* CuAl (112̄) (C2/m) deposited on SrMg₂N₂ (0001) (P3̄m1): ML-r2SCAN+rVV10 (remark: this method failed a lab check) ideal work of separation 1.6 J/m²
* WSe₂ (0001) (P6₃/mmc) deposited on PbS (100) (Fm3̄m), coincidence cell 2: ML-r2SCAN+rVV10 (remark: this method failed a lab check) ideal work of separation 0.4 J/m²
* Ta (111) (Im3̄m) deposited on Co₂Si (100) (Pnma): ML-r2SCAN+rVV10 (remark: this method failed a lab check) ideal work of separation 6.0 J/m²
* B₆As (011̄2) (R3̄m) deposited on AlGaN₂ (100) (Pmc2₁) [wurtzite (11-20)]: ML-r2SCAN+rVV10 (remark: this method failed a lab check) ideal work of separation 3.9 J/m²
* SrCuAs (101̄0) (P6₃/mmc) deposited on Sb₂S₃ (100) (Pnma): ML-r2SCAN+rVV10 (remark: this method failed a lab check) ideal work of separation 0.7 J/m²
* Fm-3m NaI(100) on P63mc MoN(10-10): ML-r2SCAN+rVV10 (remark: this method failed a lab check) ideal work of separation 0.7 J/m²
* Pt (110) (Fm3̄m) deposited on AlInAs₂ (112) (P4̄m2) [zincblende (110)]: ML-r2SCAN+rVV10 (remark: this method failed a lab check) ideal work of separation 3.2 J/m²
* I-42d CuPN2(101) on P63/mmc Re(10-10): ML-r2SCAN+rVV10 (remark: this method failed a lab check) ideal work of separation 3.7 J/m²
* Na (111) (Im3̄m) deposited on RuAl (111) (Pm3̄m): ML-r2SCAN+rVV10 (remark: this method failed a lab check) ideal work of separation 1.7 J/m²
* Pnma GdScO3(110) on P6322 BaAl2O4(10-10), fit 2: ML-r2SCAN+rVV10 (remark: this method failed a lab check) ideal work of separation 2.6 J/m²
* NbSi₂ (0001) (P6₂22) deposited on InAs (110) (F4̄3m): ML-r2SCAN+rVV10 (remark: this method failed a lab check) ideal work of separation 1.5 J/m²
* P21/m Nb2Se3(10-1) on Pnnm CaBr2(100): ML-r2SCAN+rVV10 (remark: this method failed a lab check) ideal work of separation 0.2 J/m²